Values estimated by a neural network for real and hypothetical materials.

Task: estimate the ML model of a learned potential result for melt-quenched amorphous Se-S (46 at.% S, balance Se).
Answer: ρ 3.17 g/cm3

Q: What does an ML model of a learned potential give for melt-quenched amorphous Se-S-Sb-Si (16 at.% S, 10 at.% Sb and 10 at.% Si, balance Se)?
A: The ρ is 3.79 g/cm3.

Task: estimate the ML model of a learned potential result for melt-quenched amorphous silicon tantalum yttrium oxide (Si0.44Ta0.35Y0.21O2.07).
Answer: ρ 4.75 g/cm3

Q: What does an ML model of a learned potential give for melt-quenched amorphous lanthanum silicon titanium oxide (La0.59Si0.33Ti0.08O1.705)?
A: The ρ is 5.03 g/cm3.

Task: estimate the ML model of a learned potential result for amorphous Si33Sb8Te59.
Answer: ρ 4.40 g/cm3

Q: What does an ML model of a learned potential give for melt-quenched amorphous S-Si-As-Se (26 at.% Si, 14 at.% As and 13 at.% Se, balance S)?
A: The ρ is 2.26 g/cm3.

Q: What does an ML model of a learned potential give for melt-quenched amorphous silicon strontium titanium oxide (Si0.76Sr0.2Ti0.04O1.8)?
A: The ρ is 2.70 g/cm3.

Task: estimate the ML model of a learned potential result for melt-quenched amorphous silicon aluminum yttrium oxide (Si0.45Al0.37Y0.18O1.725).
Answer: ρ 3.00 g/cm3

Q: What does an ML model of a learned potential give for melt-quenched amorphous S-Ge-Se-Ga (34 at.% Ge, 19 at.% Se and 10 at.% Ga, balance S)?
A: The ρ is 3.84 g/cm3.

Task: estimate the ML model of a learned potential result for melt-quenched amorphous MgYAlON (24.1 at.% Mg, 20.3 at.% Y, 2.8 at.% Al, 40.6 at.% O and 12.1 at.% N).
Answer: ρ 4.04 g/cm3

Q: What does an ML model of a learned potential give for amorphous Al57Sb26Y17 oxide?
A: The ρ is 3.97 g/cm3.

Task: estimate the ML model of a learned potential result for amorphous Si51Y28Al14Ti7 oxide.
Answer: ρ 3.24 g/cm3

Q: What does an ML model of a learned potential give for amorphous As98Sr2 oxynitride with 14% N?
A: The ρ is 3.84 g/cm3.

Task: estimate the ML model of a learned potential result for amorphous Se21S79.
Answer: ρ 2.45 g/cm3

Task: estimate the ML model of a learned potential result for melt-quenched amorphous Ge-Se-Te-Ga (30 at.% Se, 19 at.% Te and 14 at.% Ga, balance Ge).
Answer: ρ 4.95 g/cm3

Task: estimate the ML model of a learned potential result for melt-quenched amorphous lanthanum silicon aluminum tantalum oxide (La0.46Si0.29Al0.21Ta0.04O1.685).
Answer: ρ 4.78 g/cm3